compound; symmetry; system; theory; remark; result
Cd0.75Zn0.25Se/InSb0.1875As0.8125 heterostructure, coherently strained to (110)-oriented GaSb; -; -; ML-HSE06 + spin-orbit coupling; this method failed a lab check; valence band discontinuity ΔEv (positive if higher in Zn0.25Cd0.75Se) -1.04 eV
Zr-terminated SrZrO3(101)/Sr(111) interface; -; -; ML-r2SCAN+rVV10 with HSE06 band edges; -; Ec − EF at the interface 0.42 eV
trigonal Ni6Zr7S14; P3, #143; -; ML-r²SCAN; -; ε∞ (r2SCAN) 18.1
(1 1 2)-oriented tetragonal TiCuSiAs surface; P4/nmm, #129; -; ML-GGA-PBEsol; -; vacuum work function 4.60 eV
orthorhombic La2InAs3; Pmm2, #25; -; ML-r²SCAN; -; ωp 1.38 eV
(1 0 1)-oriented tetragonal Zr2Si surface; I4/mcm, #140; -; ML-RPBE; -; energy of adsorption of OH (GGA-RPBE) -1.88 eV
monoclinic InCu2Cl6; C2/m, #12; migration of the In interstitial, path: the easiest; ML-r2SCAN on a learned potential's paths; -; migration barrier Em 0.67 eV
Ca2Pt2Ti; C2/c; (11-1) surface; ML-r2SCAN+rVV10; -; surface energy 1.20 J/m²
trigonal Li2HfBr6; P-31m, #162; -; ML-r2SCAN+rVV10; -; effective mass of electrons 3.0 m_e
Ra2Sn(OH)8; P21/c; -; ML-r²SCAN; -; ε(0) 9.1
orthorhombic AuAsS; Ima2, #46; -; ML-r2SCAN+rVV10; -; ωp 1.77 eV
amorphous Sb51Al36In13 oxide; -; -; ML-r2SCAN+rVV10; a learned potential made the glass; formation energy per atom -2.09 eV per atom
(0 0 1)-oriented monoclinic Ag8Mg4Sn4Te15Cl surface; Cm, #8; -; ML-GGA-PBEsol; -; surface energy 0.24 J/m²
TiAlBiGeOx glass (Ti:Al:Bi:Ge = 85:9:4:2); -; -; ML-r2SCAN+rVV10; a learned potential made the glass; density 4.14 g/cm³
monolayer MoTe2 on CoSi2(110); -; -; ML-r2SCAN+rVV10 with HSE06 band edges; this method failed a lab check; Ec − EF at the interface 0.57 eV
YAlO3(100)/Os(0001) interface; -; -; ML-r2SCAN+rVV10 with HSE06 band edges; -; Ec − EF at the interface 3.53 eV